Estimates only: a machine-learned model predicted what each named method would give, and no value below is a calculation or measurement. Some random noise has been added.

For reference, the ML-predicted r2SCAN+rVV10 relaxed work of adhesion for ZnF2(100) (rutile structure) covered first with a sheet density of 4.1e14 P atoms per cm² and then with Ti(0001) (remark: this method has passed no lab check, and failed one on pairs that react) is about 2.2 J/m2.
For Ga substituting for Si at the interface between Cr and SiGe(001) (remark: an idealized interface), ML-predicted r2SCAN gives the segregation energy (negative when the best interface site is more stable than a site inside the semiconductor) as -0.4 eV.
The ML-predicted r2SCAN value of the bulk-to-interface segregation energy for Zr5Ge3 on Si(110) with Zn on the Si sublattice at the interface (remark: an idealized interface) is about -2.1 eV.
Within ML-predicted r2SCAN, the relaxed adhesion energy (work per area to split the interface, minimized over which surface keeps the impurity) for a layer of Tl(0001) on a substrate of Ga2O3(100) (β-gallia structure) with C at 0.29 monolayer coverage sandwiched between them (remark: not checked against measurements) comes to 0.3 J/m².
Result for an interface holding Si at a coverage of 0.44 ML between Cu(111) and baddeleyite-type HfO2(111) (remark: this method failed a lab check: a work of adhesion's change between two substrates), ML-predicted r2SCAN+rVV10 level, interfacial work of separation (both surfaces relaxed, impurity retained by the one that binds it more strongly): 0.8 J/m2.
The ML-predicted HSE06 pair binding strength (energy by which the neutral pair lies below its separate neutral constituents) for substitutional Ta on the Ge site directly beside an extra Zr atom between lattice sites in Ge is about 1.6 eV.
In the ML-predicted HSE06 description of the 1NN complex of an extra Cr atom between lattice sites with one Ta atom in an interstitial position in rutile GeO2, the neutral-pair binding energy is about 0.5 eV.
Estimated interface segregation energy (lowest-energy interface site minus semiconductor bulk site) for the Hf5Ge3/SiGe(001) heterointerface hosting As on a host lattice site (remark: an idealized interface) (ML-predicted r2SCAN): -1.5 eV.
The ML-predicted HSE06 data give the defect binding energy (pair and separate parts all uncharged, positive means bound) for Si occupying one S site next to a single H atom replacing S in bulk 2H-MoS2 as 0.90 eV.
